{"formula": "ML SnO on an Au (110) electrode", "xc": "ML-r2SCAN+rVV10", "unrelaxed work of separation W_sep [J/m^2]": 1.25}
{"formula": "amorphous Sb73Fe19Si8 oxide", "xc": "ML-r2SCAN+rVV10", "remark": "a learned potential made the glass", "E_form [eV per atom]": -1.63}
{"formula": "ML Bi2Te3 on a Sb (01-12) electrode", "xc": "ML-r2SCAN+rVV10 with HSE06 band edges", "remark": "this method failed a lab check", "electron injection barrier [eV]": -0.62}
{"formula": "tetragonal Ga2AsP (100) [zincblende (110)] with a bct In (001) overlayer", "xc": "ML-r2SCAN+rVV10 with HSE06 band edges", "remark": "this method failed a lab check", "electron injection barrier [eV]": 1.19}
{"formula": "amorphous Si74Sn21Ca5 oxide", "xc": "ML-r²SCAN", "remark": "a learned potential made the glass", "total dielectric constant (electronic + ionic)": 5.71}
{"formula": "In0.3125Ga0.6875As0.75Sb0.25–AlGaAs (Al content 87.5%) heterointerface, (001) orientation, at the in-plane lattice constant of GaAs", "xc": "ML-HSE06 with spin–orbit coupling", "remark": "this method failed a lab check", "E_c(Al0.875Ga0.125As) - E_c(In0.3125Ga0.6875As0.75Sb0.25) [eV]": 0.36}
{"formula": "Sm on SiGe(110)", "xc": "ML-r²SCAN", "areal energy density of the interface [J/m^2]": -2.27}
{"formula": "amorphous SiLaON (30.3 at.% Si, 6.7 at.% La, 47.9 at.% O and 15.1 at.% N)", "xc": "ML-r²SCAN", "remark": "a learned potential made the glass", "E_form [eV per atom]": -2.55}
{"formula": "Ge15TiO32", "sg": "P1", "xc": "ML-r²SCAN", "G-modulus [GPa]": 129}
{"formula": "SiGe (Ge content 25%)–InGaAs (In content 18.75%) heterointerface, (001) orientation, at the in-plane lattice constant of GaAs", "xc": "ML-HSE06 with spin–orbit coupling", "remark": "this method failed a lab check", "E_v(Si0.75Ge0.25) - E_v(In0.1875Ga0.8125As) [eV]": -0.03}
{"formula": "Ca2ScAsO6", "sg": "P21/c", "case": "(010) surface, from the bulk band edges", "xc": "ML-r²SCAN", "IP [eV]": 7.11}
{"formula": "a-SiO2/a-HfO2 (Ge oxide layer)", "xc": "ML-r²SCAN", "remark": "a learned potential made the glass; this method failed a lab check; the HfO2 is largely crystalline", "ΔVt [V]": -0.060}
{"formula": "HgCdTeSe", "sg": "R3m", "case": "neutral vacancy on the selenium sublattice (V_Se), at the Se-rich extreme", "xc": "ML-r2SCAN+rVV10", "formation enthalpy [eV]": 1.90}
{"formula": "CaCu3Zn2", "sg": "P6/mmm", "case": "(11-21) surface", "xc": "ML-r²SCAN", "electron work function [eV]": 3.73}
{"formula": "TaMnO5 (tantalum manganese oxide)", "sg": "Pnma", "xc": "ML-r2SCAN+U+rVV10", "total (electronic + ionic) dielectric constant": 20.6}
{"formula": "Y0.9Mg0.1O0.88N0.38/Si3Ge gate stack", "xc": "ML-r2SCAN with hybrid band edges", "remark": "a learned potential made the glass; this method failed a lab check", "conduction-band offset ΔE_c (Y0.9Mg0.1O0.88N0.38 minus Si3Ge) [eV]": 1.19}